# Estimates from a network trained on simulations for real and hypothetical materials

We ran ML-GW (G0W0 from r2SCAN) on Zn3In3N5 [P2/m, #10] and found that its estimated bandgap is 0.46 eV.